Estimated by a model fitted to DFT

Pt(110)/Ti(10-10) interface / ML-predicted r2SCAN+rVV10 / interfacial work of separation: 6.75 J/m²
P-62m TaN(11-20) on P6/mmm BaAg5(10-10) / ML-predicted r2SCAN+rVV10 / interfacial work of separation: 1.74 J/m²
P3121 GeO2(10-11) on Pnma InSbS3(001) / ML-predicted r2SCAN+rVV10 / interfacial work of separation: 0.76 J/m²
P63/mmc AuSn(0001) on I4/mmm TiAl3(101) / ML-predicted r2SCAN+rVV10 / interfacial work of separation: 2.95 J/m²
Sb(0001) on MoB2(10−14) (rhombohedral MoB2 structure) / ML-predicted r2SCAN+rVV10 (remark: this method has passed no lab check, and failed one on pairs that react) / interfacial work of separation: 1.19 J/m²
ZnTe(110)/PrOI(001) interface / ML-predicted r2SCAN+rVV10 / interfacial work of separation: 0.19 J/m²
La2Si2O7(001)/TiO2(101) (P4_2/mnm) interface / ML-predicted r2SCAN+rVV10 / interfacial work of separation: 1.75 J/m²
SnSe2(0001)/CuScO2(10-10) interface / ML-predicted r2SCAN+rVV10 / interfacial work of separation: 0.37 J/m²
interface between Zr(0001) and LaPO4(010) / ML-predicted r2SCAN+rVV10 (remark: this method failed a lab check: a work of adhesion's change between two substrates) / interfacial work of separation: 1.06 J/m²
R-3m BaNiF6(10-10) on I-42d CuAlTe2(110) / ML-predicted r2SCAN+rVV10 / interfacial work of separation: 0.79 J/m²
F-43m CdSe(100) on I-42d CuPN2(101) / ML-predicted r2SCAN+rVV10 / interfacial work of separation: 1.4 J/m²
LiCoO2(10-14)/cubic PbTiO3(100) interface / ML-predicted r2SCAN+rVV10 / interfacial work of separation: 2.4 J/m²
R32 Ni3S2(01-12) on P63/mmc Mg(0001) / ML-predicted r2SCAN+rVV10 / interfacial work of separation: 2.08 J/m²
AlN(10-10)/SrZn2P2(10-11) interface / ML-predicted r2SCAN+rVV10 / interfacial work of separation: 1.02 J/m²
P42/mnm FeGa3(001) on F-43m BP(100) / ML-predicted r2SCAN+rVV10 / interfacial work of separation: 2.81 J/m²
MnAs(10-10)/Sb2S3(100) interface / ML-predicted r2SCAN+rVV10 (remark: this method failed a lab check: work of separation) / interfacial work of separation: 0.61 J/m²